These calculated values have been blurred a little, so none is exact.

For a system consisting of W on Hf's site next to a vacancy of O in monoclinic HfO2 (P21/c), the approximate PBE0 double donor level (1+/2+) above Ev is about 3.65 eV.
For C on Si's site next to a vacancy of N in β-Si3N4 (P63/m) (remark: C_Si–v_N can rearrange into a lower defect), the transition level (1+/3+) above Ev at the approximate r2SCAN meta-GGA level of theory is about 0.14 eV.
[approximate r2SCAN meta-GGA] The transition level (0/2+) above Ev for a complex of substitutional sulfur on the phosphorus site and substitutional sulfur on the phosphorus site (S_P–S_P) in 3C-GaP (remark: the host may rearrange around S_P–S_P(0)) is 1.4 eV.
For a complex of substitutional scandium on the hafnium site and substitutional yttrium on the hafnium site (Sc_Hf–Y_Hf) in polar orthorhombic HfO2 (Pca21) (remark: the host may rearrange around Sc_Hf–Y_Hf(0)), approximate HSE06 hybrid DFT gives the transition level (2-/0) above Ev as 0.56 eV.
Our approximate r2SCAN meta-GGA estimate of the transition level (2-/0) above Ev for a complex of substitutional aluminum on the silicon site and substitutional fluorine on the oxygen site (Al_Si–F_O) in hafnon (HfSiO4) (remark: Al_Si–F_O(-2) has rearranged away from the named sites; the host may rearrange around Al_Si–F_O(-2)) is about 6.0 eV.
For a complex of a boron-on-nitrogen antisite defect and substitutional carbon on the nitrogen site (B_N–C_N) in h-BN (P63/mmc), we find the approximate r2SCAN meta-GGA donor level (0/1+) above Ev to be 1.14 eV.
For the acceptor level (1-/0) above Ev of a complex of substitutional carbon on the oxygen site and substitutional yttrium on the hafnium site (C_O–Y_Hf) in HfO2 (Pca21), approximate HSE06 hybrid DFT yields 3.0 eV.
At the approximate HSE06 hybrid DFT level, the transition level (3-/1-) above Ev for a complex of substitutional carbon on the oxygen site and substitutional hafnium on the aluminum site (C_O–Hf_Al) in corundum (Al2O3) (remark: C_O–Hf_Al(-3) has rearranged away from the named sites; the host may rearrange around C_O–Hf_Al(-3)) is about 7.94 eV.
For reference, the approximate HSE06 hybrid DFT acceptor level (1-/0) above Ev for a complex of substitutional nitrogen on the sulfur site and substitutional oxygen on the sulfur site (N_S–O_S) in 2H-WS2 (remark: N_S–O_S(0) has its parts in two layers) is about -0.06 eV.
The transition level (1-/1+) above Ev that approximate r2SCAN meta-GGA assigns to a complex of a substitutional carbon impurity and the lithium interstitial (C_Ge–Li_i) in diamond-cubic Ge (remark: the host may rearrange around C_Ge–Li_i(-1); at or just beyond a band edge in HSE06) is 1.09 eV.
The value we adopt for the approximate r2SCAN meta-GGA double donor level (1+/2+) above Ev of a complex of a nitrogen interstitial and a nitrogen interstitial (N_i–N_i) in wurtzite GaN (P63mc) is about 1.13 eV.
Within the approximate HSE06 hybrid DFT approximation, the donor level (0/1+) above Ev for N on O's site in θ-Al2O3 (C2/m) takes the value 1.32 eV.
